compound & symmetry & system & theory & remark & result \\
\hline
tetragonal KBaAs & P4/nmm & - & ML-HSE06 hybrid DFT & - & electronic dielectric constant 6.06 \\
Ag (001)–Pd2Si (0001) interface & - & - & ML-r2SCAN+rVV10 & this method failed a lab check & interface separation energy 2.27 J m⁻² \\
monoclinic Sr2GaSiN & P21/m & Mn dopant on a Ga site (Mn_Ga), in the growth that favours it most & ML-r2SCAN with HSE06 band edges & further charges may be stable & E_form (EF at midgap) 1.16 eV \\
β-(AlxGa1−x)2O3 (x = 0.25)/β-AlInxGa1−xO3 (x = 0.5) interface on β-Al1.5In0.5O3(−201) & - & - & an ML model of a dielectric-dependent hybrid with spin–orbit coupling & this method failed a lab check & conduction band offset ΔEc (positive if lower in β-Al0.5Ga1.5O3) 0.00 eV \\
Si3Ge (112) (P-4m2) [diamond structure (110)] contacted by MoGe2 (101) (Pnma) & - & - & ML-r2SCAN+rVV10 with HSE06 band edges & this method failed a lab check & Schottky barrier Φn 0.41 eV \\
tetragonal Ru3Ge4 & P-421c & - & ML-r2SCAN meta-GGA & - & plasma frequency ωp 1.06 eV \\
orthorhombic Tb2Co2Mg & Immm & - & ML-r2SCAN meta-GGA & - & formation energy per atom -0.07 eV atom⁻¹ \\
copper & - & dilute limit of Zn doping & ML-r2SCAN meta-GGA & - & ΔH_sol (elemental solute reference) -0.26 eV \\
SnWO4 & P21/m & - & ML-r2SCANh & without LO-TO splitting & top zone-centre optical mode 972 cm-1 \\
trigonal CaPdTeO6 & P312 & Pd vacancy (V_Pd) & ML-r2SCAN with HSE06 band edges & further charges may be stable & charge-state transition level (0/−) referenced to the VBM 1.99 eV \\
hexagonal LaPtGe & P63mc & (10-10) surface plane & ML-r2SCAN meta-GGA & - & surface energy 1.34 J m⁻² \\
non-crystalline Fe0.72Ta0.18Ge0.1 & - & - & ML-r2SCAN meta-GGA & a learned potential made the glass & material density 10.06 g/cm^3 \\
monoclinic In32O47S & C2 & - & ML-r2SCAN meta-GGA & - & formation energy per atom -1.77 eV atom⁻¹ \\
Au2Pb on top of BAs (001) & - & - & ML-r2SCAN with HSE06 band edges & this method failed a lab check & Schottky barrier Φn 1.38 eV \\
trigonal Y6ZnSi2S14 & P3 & - & ML-r2SCAN meta-GGA & - & hole effective mass mp* 2.41 m_0 \\
tetragonal K4IrO5 & P4212 & - & ML-HSE06 hybrid DFT & - & estimated energy band gap 2.16 eV \\